the calcium potassium fluoride CaK₄F₆ (space group #1) was studied in ML-r2SCAN meta-GGA, where its bulk modulus equals 36 GPa. Within ML-r2SCAN meta-GGA, strontium ferrate(VI) (space group #14) is found to have an electronic permittivity of 4.1. Within ML-r2SCAN meta-GGA, the (312) surface of Bi2PoO4Se (space group P4/mmm) (from the bulk band edges) is found to have an ionization energy of 4.9 eV. Within ML-r2SCAN meta-GGA, Hg₆CuFe₅Y₆Ca₁₀ (100) (space group #99) is found to have a surface energy of 0.8 J/m².